amorphous TiSiYON (18.8 at.% Ti, 11.5 at.% Si, 4.5 at.% Y, 60.6 at.% O and 4.6 at.% N); ML-r2SCAN (remark: a learned potential made the glass); predicted E_g including tail states: 2.64 eV
rhombohedral Zr3CuZn3Ge2 [R-3m]; ML-r2SCAN; heat of formation: -0.51 eV per atom
YAs on SiGe(001); ML-r2SCAN with HSE06 band edges (remark: this method failed a lab check); Schottky barrier height for electrons: 0.46 eV
AgCuSe2 [P42/ncm], neutral Ag vacancy, Ag-rich; ML-r2SCAN; E_f: 0.57 eV
MoMnAl [Cmcm], (130) surface; ML-PBEsol; WF: 4.51 eV
Ti with N in solid solution (400 K); ML-r2SCAN; Gibbs free energy of grain boundary segregation: -0.10 eV
Cu2ZnGeS4 [Pmn21], (210) surface, from the bulk band edges; ML-r2SCAN; ionization potential: 5.23 eV
monoclinic K3Y2PuO6 [C2/m]; ML-HSE06; predicted VBM–CBM gap: 2.88 eV